Estimates, from a fitted model

ML-estimated heat of formation [eV/atom]
NdSeCl = -2.39
Al2MgCdS5 = -1.32
PdAs = -0.40
TeP2 [No. 129] = -0.04
Na2TeH2O5 = -1.47
Ge2Se = -0.19
TbIO = -3.00
Li2ZrCl6 = -2.12
Sn4Bi2Te7 = -0.30
Rb3WNO3 = -1.78
K9Nd3BiF21 = -3.36
Sr2Pd(AsO4)2 = -2.13
Cr2Si4O11 = -2.89
HfMnSi = -0.71
Ca9Tl2Te7I9Cl3 = -1.57
Mn7N3 = -0.36